Task: estimate the ML-r2SCAN+rVV10 with HSE06 band edges result for BaO(100) on AgCl(100).
Answer: valence band offset of BaO with respect to AgCl -0.20 eV

Q: What does ML-r2SCAN+rVV10 give for Bi$_2$OS$_2$(001) grown on SrCaSi(100) (remark: this method failed a lab check)?
A: The ideal work of separation is 0.93 J/m2.

Task: estimate the ML model of the study of a defect (r2SCAN, against HSE06's band edges) result for interstitial Ga in trigonal Ba$_3$Ga$_3$SbSi$_2$O$_{14}$ [P321] (remark: further charges may be stable).
Answer: defect formation enthalpy at mid-gap E$_F$ under the growth conditions most favourable to the defect 2.86 eV

Task: estimate the ML-r2SCAN meta-GGA result for orthorhombic La$_3$Li$_2$Al$_9$ [Imm2].
Answer: shear modulus μ 45.8 GPa

Task: estimate the ML model of a dielectric-dependent hybrid+SOC result for the PbHf$_{0.75}$Sn$_{0.25}$O$_3$/LaAl$_{0.5}$In$_{0.5}$O$_3$ heterojunction, strained to LaScO$_3$ (001) (remark: this method failed a lab check).
Answer: conduction band offset of LaAl$_{0.5}$In$_{0.5}$O$_3$ with respect to PbHf$_{0.75}$Sn$_{0.25}$O$_3$ 1.92 eV

Q: What does ML-r2SCAN+rVV10 give for cubic KAg$_3$TiSe$_4$ [P-43m]?
A: The bulk modulus is 29.8 GPa.

Q: What does ML-r2SCAN+U give for cubic MgIn$_2$VF$_6$ [Fm-3m]?
A: The hole mass is 20.3 m_e.

Q: What does ML-r2SCAN meta-GGA give for monoclinic Ca$_8$CoGa$_2$ [C2/m]?
A: The plasma frequency is 1.74 eV.

Task: estimate the ML-HSE06+SOC result for the Hg$_{0.3125}$Zn$_{0.5}$Mg$_{0.1875}$Se/In$_{0.3125}$Al$_{0.6875}$As$_{0.25}$Sb$_{0.75}$ heterojunction, strained to GaP$_{0.3125}$As$_{0.6875}$ (001) (remark: this method failed a lab check).
Answer: conduction band offset of In$_{0.3125}$Al$_{0.6875}$As$_{0.25}$Sb$_{0.75}$ with respect to Hg$_{0.3125}$Zn$_{0.5}$Mg$_{0.1875}$Se 0.46 eV

Q: What does ML-r2SCAN meta-GGA give for the ZrSi/CdSe(0001) metal-semiconductor junction?
A: The interface energy E$_{int}$ is -0.19 J/m2.

Q: What does ML-r2SCAN meta-GGA give for monoclinic TiRhGaGe [C2]?
A: The formation energy from the elements is -0.61 eV atom⁻¹.

Task: estimate the ML-HSE06+SOC result for the In$_{0.25}$Al$_{0.3125}$Ga$_{0.4375}$Sb/Al$_{0.6875}$Ga$_{0.3125}$As heterojunction, strained to InP (001) (remark: this method failed a lab check).
Answer: conduction band offset of Al$_{0.6875}$Ga$_{0.3125}$As with respect to In$_{0.25}$Al$_{0.3125}$Ga$_{0.4375}$Sb -0.14 eV